Estimates, from a fitted model

# ML-estimated formation enthalpy [eV per atom]; ML-estimated coefficient of linear thermal expansion [10⁻⁶ K⁻¹]; ML-estimated thermal conductivity [W/(cm K)]; ML-estimated polycrystalline Young's modulus [GPa]; ML-estimated volume per atom [Å³/atom]
AsP₇O₁₉ -2.18, 15.7, 0.026, 72, 12.5
SrPt3 -0.58, 11.0, 0.28, 160, 18.5
Au₃P₄ -0.09, 10.3, 0.025, 80, 18.9
Rb₂TeF₆ -2.57, 34.8, 0.008, 25, 18.1
InTlBr₄ -1.00, 27.8, 0.0043, 16, 34
BiS₀.₃₈Se₀.₆₂I -0.38, 21.7, 0.0058, 30, 31
Ti₅Se₄ -1.16, 14.4, 0.023, 110, 18.2
Ba3N2 -0.67, 16.0, 0.011, 36, 28
LuSeF -3.03, 10.2, 0.043, 100, 21
P₂S₃ -0.25, 25.5, 0.029, 27, 23
KAsF₄ -2.51, 40.5, 0.010, 21, 17.0
Ni2N 0.06, 12.6, 0.24, 180, 9.5
Ti0.102Fe0.918S -0.65, 15.7, 0.028, 100, 15.6
VSiNO₃ -2.21, 6.6, 0.067, 110, 13.2
W₃Ti₂ -0.05, 6.6, 0.40, 220, 16.1
TlI3 -0.34, 41.5, 0.0044, 15, 41